Estimates, from a fitted model

# ML-estimated atomic volume [Å³]
Na2Li2CuTe2O9 = 11.42
Ca3LaRhO6 = 13.36
CdInCl3 = 26.7
DyCr2GeN = 14.28
Ca3BiSb = 32.4
FeSe2O5F = 13.78
NaCaBF6 = 12.83
MnPtO2 = 11.76
Ge4H4O6Sr = 13.77
CsMnO2 = 18.32
YbMnNi = 17.39
Gd2Al2Sn = 23.7
CaSiCl6 = 26.6
BH7C7S4O2 = 12.98
Ba2Ga2Se5 = 28.9
HoInSe3 = 27.3
P2Fe3Si3O12 = 11.65
C5Cl2H12MnN4O = 10.85
Gd0.53La0.47Fe3B4O12 = 10.05
Sc4Cu6Si7 = 14.90
NaSbI4O12 = 15.38
Ce3H2Si = 21.6
Ni2SrH4 = 9.71
NaScP4O12 = 13.21